Estimates, from a fitted model

The standard ML-estimated E_g of Bi0.2Pb0.8S is 1.03 eV. The standard ML-estimated E_g of Ca0.05LaZn2.95N3 is 1.30 eV. The standard ML-estimated E_g of Sn0.73Ca0.27Se is 0.83 eV. The standard ML-estimated E_g of ZnW0.76Mo0.24O4 is 3.26 eV. The standard ML-estimated E_g of As14Ba14Si3Sr is 1.58 eV. The standard ML-estimated E_g of Pt0.9215Ni0.0485S2 is 0.64 eV. The standard ML-estimated E_g of P-1 AgIn(BrO3)4 is 2.66 eV. The standard ML-estimated E_g of Pnma Tl0.06Ba1.94ZnS3 is 2.70 eV.